Pt3SBr7 (space group P21212) by ML-r2SCAN and r2SCAN+rVV10 → electronic contribution to the dielectric constant 7.58
Cu5Pt2Pd2 (space group P-1) by ML-DFT-r2SCAN → compression modulus 188 GPa
V6Sc3C8 (space group R-3) by ML-DFT-r2SCAN → plasma energy ħω_p (r2SCAN) 2.40 eV
amorphous Ba0.6La0.4O1.2 on 4H-SiC by ML-r2SCAN with hybrid band edges (remark: a learned potential made the glass; this method failed a lab check) → conduction band offset (Ba0.6La0.4O1.2 relative to 4H-SiC) -0.39 eV
(001)-oriented Ti6Ir6Ba2Cs3 surface (space group I4/mmm) by ML-r2SCAN+rVV10 → specific surface energy 0.08 J m⁻²
amorphous HfSiO4/O3Cu interface by ML-DFT-r2SCAN (remark: a learned potential made the glass) → rigid work of separation 1.14 J m⁻²
melt-quenched amorphous Ga0.67La0.33O1.5 by an ML model of a learned potential → ρ_mass 4.99 g cm⁻³
SnHfK2S4 (space group P1) by ML-DFT-HSE06 → predicted VBM–CBM gap 1.84 eV
Ti4Hf2GaBiO16 (space group P-1) by ML-r2SCAN and r2SCAN+rVV10 → static relative permittivity 33.6
YMgAu2 (space group Fm-3m), neutral Y vacancy, Y-rich by ML-DFT-r2SCAN → energy of formation 2.38 eV
ZnGeP2 (space group I-42d), P-site vacancy (VP) by ML-DD-RSH-CAM (remark: further charges may be stable) → charge-state transition level (0/+) referenced to the VBM 0.54 eV
MnPo7Pd4O24 (space group R-3m), interstitial H atom (H_i) by ML-DFT-HSE06 (remark: further charges may be stable) → charge-state transition level (0/+) referenced to the VBM 1.78 eV
melt-quenched amorphous GeO2-Ta2O5-HfO2 (18 mol% HfO2 and 12.4 mol% Ta2O5, balance GeO2) by ML-r2SCAN+rVV10 (remark: a learned potential made the glass) → Young's modulus E 67 GPa
NbN (100)–single-layer MoTe2 interface by ML-r2SCAN+rVV10 → unrelaxed W_sep 1.15 J m⁻²
monolayer Bi2Te3 on Zn(0001) by ML-r2SCAN+rVV10 → unrelaxed W_sep 0.45 J m⁻²
AlAsP (18.75% P)–Si heterointerface grown on AlAs0.5P0.5(110) by ML-HSE06+SOC (remark: this method failed a lab check) → conduction band offset (Si relative to AlAs0.8125P0.1875) -0.19 eV
InAl2As3 (space group I-42d), As on In's site by ML-r2SCAN+rVV10 with HSE06 band edges (remark: further charges may be stable) → charge-state transition level (0/+) referenced to the VBM 0.89 eV
Pm-3m VRh3(100) on R-3m RbYS2(10-14) by ML-r2SCAN+rVV10 with HSE06 band edges (remark: this method failed a lab check) → barrier height ΦBn 0.60 eV
Ni6Al3La2Ac4Rb3O21 (space group P3) by ML-r2SCAN+U → effective mass of a hole (m*h) 3.19 mₑ
CdSeTe (93.75% Te)–CdTe heterointerface grown on CdTe(001) by ML-HSE06+SOC (remark: this method failed a lab check) → valence band offset (CdSe0.0625Te0.9375 relative to CdTe) -0.01 eV
Pd3LaMg (space group Cmcm) by ML-DFT-r2SCAN → plasma energy 3.82 eV
NpY2Li2FrTe6 (space group P2/m) by ML-r2SCAN+rVV10 → effective mass of a hole (m*h) 1.24 mₑ
bilayer VOBr2 by ML-r2SCAN+rVV10 (remark: this method failed a lab check) → work of separation 0.235 J m⁻²
(0001)-oriented Ga6RuY2 surface (space group P-3m1) by ML-DFT-r2SCAN → WF 3.98 eV
ErH2 on ZnO(10-10) by ML-r2SCAN with HSE06 band edges (remark: this method failed a lab check; 4f levels left out) → barrier height ΦBn -0.26 eV
bcc Ta, dilute solid solution of molybdenum by ML-DFT-r2SCAN → impurity solution energy relative to its pure element -0.34 eV
Y6Mn4In3Ga9 (space group P-62m), (11-21) surface by ML-DFT-r2SCAN → specific surface energy 1.21 J m⁻²
NiSi2 (111)–single-layer WSe2 interface by ML-r2SCAN+rVV10 with HSE06 band edges (remark: this method failed a lab check) → barrier height ΦBn 0.94 eV
Pm-3m VIr3(100) on P63/mmc InSe(0001) by ML-r2SCAN+rVV10 with HSE06 band edges (remark: this method failed a lab check) → barrier height ΦBn 0.42 eV
monolayer Bi2Te3 on AuAl2(111) by ML-r2SCAN+rVV10 → unrelaxed W_sep 0.73 J m⁻²
Al0.125Ga0.875Sb/GaP on InP(001) by ML-HSE06+SOC (remark: this method failed a lab check) → conduction band offset (GaP relative to Al0.125Ga0.875Sb) -0.52 eV
WSc2O6 (space group P4_2/mnm), O-site H (HO), in the growth limit that most favours this defect by ML-r2SCAN with HSE06 band edges (remark: further charges may be stable) → formation energy with the Fermi level at midgap 0.11 eV